Formula  Symmetry  System  Method  Remark  Formation energy with Fermi level in mid gap [eV]
monoclinic YCuSe₂  C2/m, No. 12  Se-site Te, in the growth environment that most promotes this defect  ML-r²SCAN with HSE06 band edges  further charges may be stable  0.38
monoclinic CaSi₇N₁₀  Pc, No. 7  N-site S, in the growth environment that most promotes this defect  ML-r²SCAN with HSE06 band edges  further charges may be stable  2.12